Machine-learning estimates for real and hypothetical materials.

ML-r2SCAN+rVV10 predicts that wurtz-stannite Ag2CdS4Sn has a zero-point energy (ZPE) of 31.5 meV atom⁻¹.